# A fitted model's guesses for real and hypothetical materials

When CaNbGa6 in P4/mmm is calculated with ML-r²SCAN, the intraband plasma frequency is 4.4 eV.

When VIr5Al4 in P4/mmm is calculated with ML-r²SCAN, the intraband plasma frequency is 4.2 eV.